Surrogate-model predictions

We ran estimated r2SCAN+rVV10 on K(110) on MgGa2O4(001) (spinel structure) (remark: this method failed a lab check: a work of adhesion's change between two substrates) and found that its work of interfacial separation per unit area is 0.6 J/m^2.
When MoSe₂ (0001) with a HoRh (110) overlayer is calculated with estimated r2SCAN+rVV10 (remark: this method failed a lab check: work of separation), the interface separation energy is 1.2 J/m^2.
When GeAsSe (001) with a LaMg₃ (100) overlayer is calculated with estimated r2SCAN+rVV10 (remark: this method failed a lab check: work of separation), the interface separation energy is 2 J/m^2.
We ran estimated r2SCAN+rVV10 on P6/mmm YGa2(10-11) on I4/mmm In(101) and found that its interface separation energy is 1.5 J/m^2.
When trigonal SiO₂ (011̄1) with a Cr₃C (001) overlayer is calculated with estimated r2SCAN+rVV10 (remark: this method failed a lab check: work of separation), the interface separation energy is 2.6 J/m^2.
When Ti-terminated Ti₂AlN (0001) (211 MAX structure) covered by NiAl (110) is calculated with estimated r2SCAN+rVV10 (remark: this method has passed no lab check, and failed one on pairs that react), the work of interfacial separation per unit area is 4.5 J/m^2.
When Rb₂O (111) with a Pb₂ZrTiO₆ (110) [perovskite (100)] overlayer is calculated with estimated r2SCAN+rVV10, the interface separation energy is 1.1 J/m^2.
When GaSb (111)A with an Y₅Ge₃ (0001) overlayer is calculated with estimated r2SCAN+rVV10 (remark: this method failed a lab check: work of separation), the interface separation energy is 2.2 J/m^2.
When V₃Sn (100) with a Ti₂InN (0001) overlayer is calculated with estimated r2SCAN+rVV10, the interface separation energy is 4.1 J/m^2.
When BaCl₂ (100) with a CdAs₂O₆ (101̄0) overlayer is calculated with estimated r2SCAN+rVV10, the interface separation energy is 0.5 J/m^2.
When Sb₂Se₃ (100) with a CoAl (110) overlayer is calculated with estimated r2SCAN+rVV10 (remark: this method failed a lab check: work of separation), the interface separation energy is 1.3 J/m^2.
When Ta₂AlC (0001) with a PtSn (101̄0) overlayer is calculated with estimated r2SCAN+rVV10, the interface separation energy is 3.4 J/m^2.
When Al-terminated Nb₂AlC (0001) (211 MAX structure) covered by Al (111) is calculated with estimated r2SCAN+rVV10 (remark: this method has passed no lab check, and failed one on pairs that react), the work of interfacial separation per unit area is 2.4 J/m^2.
We ran estimated r2SCAN+rVV10 on Bi₃Se₄ (0001) with a Cu₃Al (100) overlayer and found that its interface separation energy is 0.8 J/m^2.
When Fm-3m HfB12(111) on P4/nmm CaHCl(001) is calculated with estimated r2SCAN+rVV10 (remark: this method failed a lab check: work of separation), the interface separation energy is 0.3 J/m^2.
We ran estimated r2SCAN+rVV10 on Im-3m Cr(110) on Pm-3m TiTc(100) and found that its interface separation energy is 5 J/m^2.
We ran estimated r2SCAN+rVV10 on P6/mmm ScB2(11-20) on Pnma SnSe(100) (remark: this method failed a lab check: work of separation) and found that its interface separation energy is 1.6 J/m^2.
When KH (110) with a MgSe (100) overlayer is calculated with estimated r2SCAN+rVV10, the interface separation energy is 0.6 J/m^2.
When Ge₄As₂Te₇ (0001) with a PtSi (101) overlayer is calculated with estimated r2SCAN+rVV10 (remark: this method failed a lab check: work of separation), the interface separation energy is 1 J/m^2.
We ran estimated r2SCAN+rVV10 on AuBr (001) with a Ta₂AlC (0001) overlayer (remark: this method failed a lab check: work of separation) and found that its interface separation energy is 1.8 J/m^2.
We ran estimated r2SCAN+rVV10 on RbSmSe₂ (101̄1) with a La₂O₂Se (011̄1) overlayer and found that its interface separation energy is 0.7 J/m^2.
We ran estimated r2SCAN+rVV10 on Pd(111) on ZrO2-ended BaZrO3(001) (cubic perovskite structure) (remark: this method failed a lab check: a work of adhesion's change between two substrates) and found that its work of interfacial separation per unit area is 1.4 J/m^2.
We ran estimated r2SCAN+rVV10 on CoSi₂ (111) with a Ta (110) overlayer and found that its interface separation energy is 4.4 J/m^2.
We ran estimated r2SCAN+rVV10 on Fm-3m Cu(100) on Fm-3m ZrB12(110) and found that its interface separation energy is 3.7 J/m^2.
When BaS₃ (100) with a Nb₃Al₂C (100) overlayer is calculated with estimated r2SCAN+rVV10 (remark: this method failed a lab check: work of separation), the interface separation energy is 2.6 J/m^2.
We ran estimated r2SCAN+rVV10 on P63mc ZnO(10-10) on I41/a AgTcO4(001) and found that its interface separation energy is 0.7 J/m^2.
We ran estimated r2SCAN+rVV10 on CuAl (001) with a TiAlN₂ (001) [rock salt (100)] overlayer and found that its interface separation energy is 3.1 J/m^2.
When RuAl (100) with an InBi (102) overlayer is calculated with estimated r2SCAN+rVV10, the interface separation energy is 3.4 J/m^2.
When BaZrO₃ (110) with a hexagonal YSi₂ (101̄0) overlayer is calculated with estimated r2SCAN+rVV10 (remark: this method failed a lab check: work of separation), the interface separation energy is 1.1 J/m^2.
We ran estimated r2SCAN+rVV10 on R-3m RbLaO2(10-14) on Fm-3m YN(100) and found that its interface separation energy is 0.7 J/m^2.
We ran estimated r2SCAN+rVV10 on Li₂Te (111) with an Ir (110) overlayer (remark: this method failed a lab check: work of separation) and found that its interface separation energy is 2 J/m^2.
When PtSi (101) with a RuB₂ (110) overlayer is calculated with estimated r2SCAN+rVV10, the interface separation energy is 2.9 J/m^2.